Calculated results with some random noise added

| Formula | Space group | System | Method | Remark | Result |
|---|---|---|---|---|---|
| Si | - | vacancy-mediated Sn_Si (V_Si partner) in charge state 0, diamond-cubic | approximate r2SCAN | In r2SCAN, at the lowest form, the triplet lies only +0.04 eV from the closed shell before it relaxes, and it has a path only in the smaller cell | kinetic barrier to long-range diffusion (in all three dimensions) 1.33 eV |
| SnO | P4/nmm | migration of interstitial Hf, tetragonal, charge +2 | approximate r2SCAN | r2SCAN's barrier changed by +0.37 eV from the smaller supercell to the larger, so it may not be converged in the cell's size; In r2SCAN a form with the displaced host atom further from the guest, or the host further rearranged, lies up to 0.5 eV below the lowest compact form | activation energy for migration (within the (0 0 1) plane) 2.17 eV |